Properties predicted by machine learning for materials that may not exist (not first-principles results).

We ran ML-r2SCAN on crystalline TiWC₂/ZrO₂ (remark: a learned potential made the glass) and found that its unrelaxed Wad is 1.63 J/m².

We ran ML-r²SCAN+U on Hg₆Y₂Ca₂Ba₂O₁₃ in Fmm2 and found that its estimated band gap is 2.05 eV.

When Sn₃CoSc in Cmmm is calculated with ML-r2SCAN, the estimated band gap is 0.00 eV.

We ran ML-r2SCAN on the (Sn_Mn + Mn_Sn) defect complex in SrSc₇Mn₂Si₁₂Sn₂ in P3̄m1 (charge: 0) and found that its antisite pair formation energy (nearby sites) is 2.02 eV.

When Si covered by Ba₀.₅Nb₀.₅O₁.₂₇N₀.₃₂ is calculated with ML-r²SCAN with hybrid band edges (remark: a learned potential made the glass; this method failed a lab check), the Ec(Ba₀.₅Nb₀.₅O₁.₂₇N₀.₃₂) - Ec(Si) is 0.97 eV.

When Mg in Pt at 800 K is calculated with ML-r2SCAN, the grain boundary segregation free energy is 0.05 eV.

When F-43m BeTe(100) on Fm-3m YN(100) is calculated with ML-r²SCAN+rVV10 with HSE06 band edges, the Ev(BeTe) - Ev(YN) is 0.85 eV.

When Fe₂V₄Si₅ in Ibam is calculated with ML-r2SCAN (remark: without LO-TO splitting), the ω_max(Γ) is 505 cm^-1.

We ran ML-HSE06 on Cr₃Na₂RbS₅ in P1 and found that its estimated band gap is 1.63 eV.

We ran ML-HSE06 on the (203) surface of titanium(IV) oxide in P4₂/nmc (from the bulk band edges) and found that its IP is 8.40 eV.

We ran ML-r²SCAN+rVV10 on AgGdTe₂ in P4̄2₁m and found that its estimated band gap is 1.10 eV.

We ran ML-r2SCAN on the (Fe_Ag + Ag_Fe) defect complex in Ag₃Fe in Pm3̄m (charge: 0) and found that its antisite pair formation energy (nearby sites) is 0.21 eV.